crystal, symmetry, functional, C11 [GPa]
Ba3Ca9Al4O16F4, P422, ML-r²SCAN, 197
Ba4AgCsO6, Cmcm, ML-r²SCAN, 108
MnVIrO6, P42nm, ML-r²SCAN+U, 286
SrMg6Sn4, P-6m2, ML-r²SCAN, 73
Sc16VFe7Sn8, P4/mmm, ML-r²SCAN, 136
BiTiTaO6, P-31c, ML-r²SCAN, 296
TaMnNi14, P4/mmm, ML-r²SCAN, 322
Co2RuAs3, P4/mmm, ML-r²SCAN, 285